Q: What does ML-r2SCAN meta-GGA give for monoclinic TaSmO4 [C2/c, #15]?
A: The CBM effective mass is 1.4 m_e.

Q: What does ML-r2SCAN meta-GGA give for Sr and Si on each other's sites in Sr3SiO [Pnma] (charge: 0)?
A: The total energy change on exchanging the positions of two nearby atoms is 7.3 eV.